Surrogate-model predictions

compound; symmetry; system; functional; result
ZrO2; P21/c; Se(i) [0], monoclinic; surrogate HSE06; migration barrier 1.98 eV
SiGe; F-43m; interstitial S, q = +2, ordered zinc-blende; ML-r2SCAN; long-range migration barrier 1.24 eV